Estimates for ideal, clean interfaces

- fcc Au(111) on top of β-W(110): ML-estimated r²SCAN+rVV10 ideal work of separation (W_sep) 4.04 J m⁻²
- rock-salt NdN(100) on top of tetragonal CuGaS2(103): ML-estimated r²SCAN+rVV10 ideal work of separation (W_sep) 1.04 J m⁻²
- monoclinic ScAl3N4(010) [wurtzite (11-20)] on top of monoclinic Ta2O5(100): ML-estimated r²SCAN+rVV10 ideal work of separation (W_sep) 2.68 J m⁻²
- hexagonal Ti2AlC(0001) on top of orthorhombic SrBi2Ta2O9(110): ML-estimated r²SCAN+rVV10 (remark: this method failed a lab check: work of separation) ideal work of separation (W_sep) 4.15 J m⁻²
- orthorhombic Nb2B3(010) on top of cubic Ca3SnO(110): ML-estimated r²SCAN+rVV10 (remark: this method failed a lab check: work of separation) ideal work of separation (W_sep) 1.32 J m⁻²
- body-centered tetragonal In(001) on top of tetragonal WSi2(110): ML-estimated r²SCAN+rVV10 ideal work of separation (W_sep) 1.78 J m⁻²
- Fm-3m Ca(110) on Fd-3m YPt2(100): ML-estimated r²SCAN+rVV10 ideal work of separation (W_sep) 2.42 J m⁻²
- Pb(111) deposited on GeO2(110) (rutile type): ML-estimated r²SCAN+rVV10 (remark: this method failed a lab check: a work of adhesion's change between two substrates) separation work 0.72 J m⁻²
- orthorhombic Pd3Te2(010) on top of rock-salt TbN(100): ML-estimated r²SCAN+rVV10 (remark: this method failed a lab check: work of separation) ideal work of separation (W_sep) 1.68 J m⁻²
- cubic NbC(100) on top of Pu2C3-type Y2C3(100): ML-estimated r²SCAN+rVV10 ideal work of separation (W_sep) 1.72 J m⁻²
- AlB2-type YSi2(11-20) on top of rhombohedral RbYS2(0001): ML-estimated r²SCAN+rVV10 (remark: this method failed a lab check: work of separation) ideal work of separation (W_sep) 0.3 J m⁻²
- monoclinic Ni3Sn4(20-1) on top of hexagonal Pt2Ge(10-11): ML-estimated r²SCAN+rVV10 ideal work of separation (W_sep) 2.59 J m⁻²
- tetragonal Pd4Se(001) on top of cubic V3Sb(100): ML-estimated r²SCAN+rVV10 ideal work of separation (W_sep) 4.33 J m⁻²
- hexagonal WC(10-11) on top of trigonal MgAl2C2(10-11): ML-estimated r²SCAN+rVV10 (remark: this method failed a lab check: work of separation) ideal work of separation (W_sep) 2.31 J m⁻²
- AlB2-type YSi2(10-10) on top of L12 VIr3(110): ML-estimated r²SCAN+rVV10 ideal work of separation (W_sep) 4.81 J m⁻²
- rhombohedral Ag3AsSe3(11-20) on top of tetragonal GeO2(100): ML-estimated r²SCAN+rVV10 ideal work of separation (W_sep) 0.28 J m⁻²